Machine-learning estimates, not calculations

When Sr(001) on Ta2O5(100) is calculated with ML-predicted r²SCAN+rVV10 (remark: this method failed a lab check: a work of adhesion's change between two substrates), the work of separation is 1.28 J/m^2.
When P63/mmc AuSn(10-10) on P4/mmm TiAlN2(001) [rock salt (100)] is calculated with ML-predicted r²SCAN+rVV10, the work of separation is 1.37 J/m^2.
When ScPt(111) deposited on Rh(111) is calculated with ML-predicted r²SCAN+rVV10, the work of separation is 3.72 J/m^2.
We ran ML-predicted r²SCAN+rVV10 on Dy(0001) deposited on YB2(10-11) and found that its work of separation is 2.62 J/m^2.
We ran ML-predicted r²SCAN+rVV10 on Ta2Ni(101) deposited on tetragonal MoO2(001) and found that its work of separation is 3.88 J/m^2.
When YIr2(111) deposited on MgAg(110) is calculated with ML-predicted r²SCAN+rVV10, the work of separation is 2.9 J/m^2.
When LiGa(111) deposited on Gd2BiO2(103) is calculated with ML-predicted r²SCAN+rVV10, the work of separation is 0.89 J/m^2.
When MgPd(100) deposited on RbAu(100) is calculated with ML-predicted r²SCAN+rVV10 (remark: this method failed a lab check: work of separation), the work of separation is 1.47 J/m^2.
When Pt2Si(112) deposited on MoN(10-10) is calculated with ML-predicted r²SCAN+rVV10, the work of separation is 2.66 J/m^2.
When ZnPtF6(01-12) deposited on hexagonal MoS2(0001) is calculated with ML-predicted r²SCAN+rVV10, the work of separation is 0.23 J/m^2.
We ran ML-predicted r²SCAN+rVV10 on Li(110) on YSi(111) (remark: this method has passed no lab check, and failed one on pairs that react) and found that its work of separation is 1.37 J/m^2.
When TiAl3(112) deposited on NiSi(001) is calculated with ML-predicted r²SCAN+rVV10, the work of separation is 3.02 J/m^2.